Predictions of a model fitted to DFT for known or invented materials (not calculations):

crystal  system  functional  remark  E(0/-) - E_VBM [eV]
fergusonite-type YVO₄  vanadium on the yttrium site  ML-DFT-HSE06  further charges may be stable  3.3